Estimated by a model fitted to DFT

formula; method; remark; ideal work of separation [J m⁻²]
orthorhombic NiGe(001) on top of rhombohedral Sb2Te3(0001); ML-estimated r2SCAN+rVV10; this method failed a lab check: work of separation; 0.64
cubic Nb3Te(110) on top of tetragonal CoPt(100); ML-estimated r2SCAN+rVV10; -; 4.83
Pmmn RuB2(110) on Cmcm ScSi(010); ML-estimated r2SCAN+rVV10; -; 2.74
hexagonal NbN(10-10) on top of monoclinic TaS3(10-1); ML-estimated r2SCAN+rVV10; -; 0.43
Pnma Co2Si(001) on Pnma Nb2C(100); ML-estimated r2SCAN+rVV10; -; 4.65
Cmcm Fe3Al2Si4(010) on C2/m Nb2Se(001); ML-estimated r2SCAN+rVV10; -; 1.55
cubic HfMo2(111) on top of trigonal Ge2As2Te5(0001); ML-estimated r2SCAN+rVV10; this method failed a lab check: work of separation; 3.33
Pmmn CuTe(001) on P63/mmc Cr2AlC(0001); ML-estimated r2SCAN+rVV10; -; 2.18
Rh(001)–wolframite-structured InTaO4(−111) interface; ML-estimated r2SCAN+rVV10; this method failed a lab check: a work of adhesion's change between two substrates; 1.64
cubic ErMg(111) on top of orthorhombic Ir2Si(100); ML-estimated r2SCAN+rVV10; -; 4.5
Fddd SrN6(001) on Pm-3m BaSnO3(100); ML-estimated r2SCAN+rVV10; -; 0.62
Im-3m Ta(110) on P4/mmm BaNb4O6(100); ML-estimated r2SCAN+rVV10; -; 3.55
hexagonal WC(10-11) on top of cubic MgS(100); ML-estimated r2SCAN+rVV10; this method failed a lab check: work of separation; 1.8
cubic NbRuSb(110) on top of tetragonal CuAlTe2(110); ML-estimated r2SCAN+rVV10; -; 1.87
orthorhombic MgGeN2(100) on top of cubic CaO(100); ML-estimated r2SCAN+rVV10; -; 1.24
Fm-3m ThN(100) on P63/mmc Ho(0001); ML-estimated r2SCAN+rVV10; -; 2.33